Estimates for ideal, clean interfaces

Ca2SnO4(101) covered by HfH2(112) by estimated r2SCAN+rVV10 (remark: this method failed a lab check: work of separation) => work of interfacial separation 1.8 J m⁻²
NiSi2(111) covered by LaPd3(111) by estimated r2SCAN+rVV10 => work of interfacial separation 2.5 J m⁻²